crystal & space group & case & method & result \\
\hline
BaMg2Rh9 & P-31m & - & ML-r²SCAN & resistivity times mean free path along best axis 10.4 ×10⁻¹⁶ Ω m² \\
Ge3Hf3Ta2 & P63/mcm & - & ML-r²SCAN & permittivity at 633 nm (ε2) 24.3 \\
ClFe2H3S3 & C2/m & - & ML-r²SCAN+U & distance to the next valence band of its spin 0.118 eV \\
F6Mg2Sr & P-31m & at 300 K & ML-r²SCAN & lattice thermal conductivity (c) 5.0 W/(m K) \\